Learned estimates of DFT results for possibly hypothetical materials (not simulated directly):

## a-Ge$_{0.42}$Te$_{0.29}$Se$_{0.29}$
ML-r²SCAN+rVV10 results
remark: a learned potential made the glass
formation energy: -0.05 eV/atom

## amorphous Si–Al–O–N (27.9 at.% Si, 13.7 at.% Al, 22.2 at.% O and 36.2 at.% N)
ML-r²SCAN+rVV10 results
remark: a learned potential made the glass
formation energy: -1.81 eV/atom

## a-Ba$_{0.5}$Ti$_{0.5}$O$_{1.5}$
ML-r²SCAN+rVV10 results
remark: a learned potential made the glass
formation energy: -3.35 eV/atom

## a-Se$_{0.67}$Ge$_{0.26}$Si$_{0.07}$
ML-r²SCAN+rVV10 results
remark: a learned potential made the glass
formation energy: -0.23 eV/atom

## a-Y$_{0.62}$Hf$_{0.38}$O$_{1.69}$
ML-r²SCAN+rVV10 results
remark: a learned potential made the glass
formation energy: -3.77 eV/atom

## a-In$_{0.68}$Si$_{0.18}$Zn$_{0.14}$O$_{1.52}$
ML-r²SCAN+rVV10 results
remark: a learned potential made the glass
formation energy: -2.00 eV/atom

## a-Si$_{0.7}$Ge$_{0.14}$B$_{0.11}$Te$_{0.05}$O$_{1.95}$
ML-r²SCAN+rVV10 results
remark: a learned potential made the glass
formation energy: -2.66 eV/atom

## a-B$_{0.41}$Cu$_{0.26}$W$_{0.17}$Si$_{0.16}$
ML-r2SCAN results
remark: a learned potential made the glass
formation energy: 0.12 eV/atom

## a-Hf$_{0.39}$Al$_{0.35}$Si$_{0.15}$Ta$_{0.11}$O$_{1.88}$
ML-r²SCAN+rVV10 results
remark: a learned potential made the glass
formation energy: -3.35 eV/atom

## amorphous Al43Si36Ni21 oxynitride with 36% N
ML-r²SCAN+rVV10 results
remark: a learned potential made the glass
formation energy: -2.18 eV/atom

## amorphous Si45Al37Hf18 oxynitride with 20% N
ML-r²SCAN+rVV10 results
remark: a learned potential made the glass
formation energy: -2.75 eV/atom

## amorphous Al87Y13 oxide
ML-r²SCAN+rVV10 results
remark: a learned potential made the glass
formation energy: -3.32 eV/atom

## a-Al$_{0.5}$Hf$_{0.33}$Si$_{0.17}$O$_{1.75}$
ML-r²SCAN+rVV10 results
remark: a learned potential made the glass
formation energy: -3.34 eV/atom

## a-Al$_{0.38}$Si$_{0.3}$Y$_{0.27}$B$_{0.05}$O$_{1.65}$
ML-r²SCAN+rVV10 results
remark: a learned potential made the glass
formation energy: -3.29 eV/atom

## amorphous Ge52Lu48 oxynitride with 50% N
ML-r²SCAN+rVV10 results
remark: a learned potential made the glass
formation energy: -1.82 eV/atom

## Ni$_{0.48}$Hf$_{0.31}$Ti$_{0.21}$ metallic glass
ML-r2SCAN results
remark: a learned potential made the glass
formation energy: -0.31 eV/atom

## amorphous Si46Te36Se18
ML-r²SCAN+rVV10 results
remark: a learned potential made the glass
formation energy: -0.05 eV/atom

## amorphous Al38Sr33Ti21W8 oxide
ML-r²SCAN+rVV10 results
remark: a learned potential made the glass
formation energy: -3.22 eV/atom

## amorphous Bi44Nb21Ti19Ni16 oxide
ML-r²SCAN+rVV10 results
remark: a learned potential made the glass
formation energy: -2.20 eV/atom

## amorphous Zn63W26Ge11 oxide
ML-r²SCAN+rVV10 results
remark: a learned potential made the glass
formation energy: -1.87 eV/atom

## a-HfZrSiO$_{x}$ (Hf:Zr:Si = 61:22:17)
ML-r²SCAN+rVV10 results
remark: a learned potential made the glass
formation energy: -3.58 eV/atom

## amorphous silicon zirconium oxynitride (Si$_{0.93}$Zr$_{0.07}$O$_{1.854}$N$_{0.098}$)
ML-r²SCAN+rVV10 results
remark: a learned potential made the glass
formation energy: -2.89 eV/atom

## a-Si$_{0.37}$B$_{0.36}$Y$_{0.27}$O$_{1.69}$
ML-r²SCAN+rVV10 results
remark: a learned potential made the glass
formation energy: -3.08 eV/atom

## amorphous O72B19Hf9
ML-r2SCAN results
remark: a learned potential made the glass
formation energy: -2.86 eV/atom

## a-Y$_{0.6}$Ta$_{0.4}$O$_{1.9}$
ML-r²SCAN+rVV10 results
remark: a learned potential made the glass
formation energy: -3.56 eV/atom

## a-S$_{0.88}$Al$_{0.12}$
ML-r²SCAN+rVV10 results
remark: a learned potential made the glass
formation energy: -0.21 eV/atom

## a-Ge$_{0.39}$Si$_{0.37}$Te$_{0.16}$Se$_{0.08}$
ML-r²SCAN+rVV10 results
remark: a learned potential made the glass
formation energy: 0.10 eV/atom

## amorphous silicon boron oxynitride (Si$_{0.68}$B$_{0.32}$O$_{0.998}$N$_{0.561}$)
ML-r²SCAN+rVV10 results
remark: a learned potential made the glass
formation energy: -2.08 eV/atom

## a-Hf$_{0.59}$La$_{0.23}$Si$_{0.18}$O$_{1.89}$
ML-r²SCAN+rVV10 results
remark: a learned potential made the glass
formation energy: -3.62 eV/atom

## amorphous Ge29Te33S38
ML-r²SCAN+rVV10 results
remark: a learned potential made the glass
formation energy: -0.13 eV/atom

## a-Lu$_{0.79}$Sn$_{0.21}$O$_{x}$
ML-r²SCAN+rVV10 results
remark: a learned potential made the glass
formation energy: -3.24 eV/atom

## amorphous B53La47 oxide
ML-r²SCAN+rVV10 results
remark: a learned potential made the glass
formation energy: -3.24 eV/atom